Estimates for ideal, clean interfaces

crystal & method & remark & work of separation [J/m2] \\
\hline
vanadium phosphide (10-10) [P63/mmc]/yttrium dihydride (111) [Fm-3m] junction & estimated r2SCAN+rVV10 & - & 1.83 \\
Nb3Pt (110) [Pm-3n]/scandium tantalate (010) [P2/c] junction & estimated r2SCAN+rVV10 & this method failed a lab check: work of separation & 1.9 \\